Estimates, from a fitted model

Columns: ML-estimated shear modulus μ [GPa]; ML-estimated total thermal conductivity [W/(cm K)]; ML-estimated Debye temperature [K]; ML-estimated bulk modulus K [gigapascals]
rhombohedral SrPd7O12 [#148] 63 0.052 406 200
Pt0.16Ag0.84 40 2.35 242 130
Ni2O 56 0.239 391 180
MgCoPd 43 0.369 309 120
MoC (molybdenum monocarbide) 240 1.30 756 350
Lu3Bi2 33 0.053 178 68
Mn2.43Fe0.47Ba0.12Al1.98Si2.75Ge0.25O12 90 0.0386 696 170
I2O7 24 0.056 275 28
Cr2B2.76Mn0.24 180 0.231 882 240
Sc3Co4Ge4 74 0.064 421 140
cubic Fe2.88Ga0.1O4 [#227] 58 0.067 532 180
MgGe0.7Pb0.3N2 73 0.092 522 140
Mn3Al2(SeO4)3 46 0.0232 438 80
SN2 5.6 0.067 209 9
Mg3Sb1.99P0.01 16 0.0163 231 38
Ba0.92Ni4Sb7.24Sn4.76 44 0.145 265 80
Sr2TiSiO6 120 0.063 603 180
MgGeAs 31 0.0475 300 54
ZrCoW 67 0.158 305 200
Ti0.9Ga0.1 51 0.074 406 110
monoclinic NbAgSe6 [#9] 12 0.0084 176 24
Cr3Rh 90 0.093 461 200
cubic N0.01Ta0.99 [#229] 70 0.55 254 200
TiGeO4 100 0.0497 675 220